# Learned estimates of DFT results for materials that may not exist (not first-principles results)

When the AlGaSb (Al content 87.5%)/AlGaSb (Al content 68.75%) interface (substrate: GaSb(001)) is calculated with ML-HSE06 + SOC (remark: this method failed a lab check), the conduction band lineup (second layer measured from the first layer) is 0.02 eV.